ML-DFT (r2SCAN) gives Ta$_7$Tl$_2$C$_6$ (Cm, #8) a plasma frequency of 3.4 eV.

ML-hybrid DFT (HSE06) gives the lutetium self-interstitial in LuS$_2$ (C2/m, #12) (remark: further charges may be stable) a (1+/0) charge transition level above the VBM of 2.3 eV.

ML-hybrid DFT (HSE06) predicts that PbMn(SO$_4$)$_2$ (P4$_3$2$_1$2, #96) has a predicted band-gap energy of 5.7 eV.

ML-DFT (r2SCAN) gives Pb$_2$RhNbO$_6$ (Fm-3m, #225) an electron band mass of 0.4 m₀.